Surrogate-model predictions

## diamond cubic Si (space group Fd-3m), Ti–B complex (Ti_Si–B_Si)
ML-predicted DFT-HSE06 results
association energy (B_Si′ + Ti_Si^{×} → (B_Si-Ti_Si)′, positive means attraction): 0.15 eV

## w-AlN, Sn–Fe complex (Sn_Al–Fe_Al)
surrogate DFT-HSE06 results
association energy (neutral pair from neutral constituents, positive means attraction): 1.95 eV

## MgO (space group Fm-3m), Be on Mg's site next to interstitial Cr
ML-predicted DFT-HSE06 results
association energy (Be_Mg^{×} + Cr_i^{••} → (Be_Mg-Cr_i)^{••}, positive means attraction): 1.11 eV

## wurtzite OZn, Ga–Br complex (Ga_Zn–Br_O)
ML-estimated DFT-HSE06 results
association energy (Br_O^{•} + Ga_Zn^{•} → (Br_O-Ga_Zn)^{••}, positive means attraction): -0.78 eV

## alpha-Al2O3 (space group R-3c), Hf–Be complex (Hf_Al–Be_Al)
surrogate DFT-HSE06 results
association energy (Be_Al′ + Hf_Al^{•} → (Be_Al-Hf_Al)^{×}, positive means attraction): 0.83 eV

## monoclinic HfO2 (space group P21/c), P–Ba complex (P_Hf–Ba_Hf)
ML-estimated DFT-HSE06 results
association energy (Ba_Hf′′ + P_Hf′ → (Ba_Hf-P_Hf)′′′, positive means attraction): 0.54 eV

## HfO4Zr (space group Pc), Co–Hf complex (Co_i–Hf_Zr), an ordered alloy
ML-predicted DFT-HSE06 results
association energy (neutral pair from neutral constituents, positive means attraction): 0.19 eV

## β-N4Si3, P–Nb complex (P_Si–Nb_Si)
ML-predicted DFT-HSE06 results
association energy (Nb_Si′ + P_Si′′′ → (Nb_Si-P_Si)′′′′, positive means attraction): 0.21 eV